Approximate values from a learned model for known or invented materials (not simulated directly)

ML-r2SCAN with HSE06's shift run on amorphous tantalum silicon lutetium oxynitride (Si/(Ta+Si+Lu) = 0.25, Lu/(Ta+Si+Lu) = 0.1, N/(N+O) = 0.5) (remark: a learned potential made the glass; this method failed a lab check) finished: predicted Tauc gap energy E_T = 3.34 eV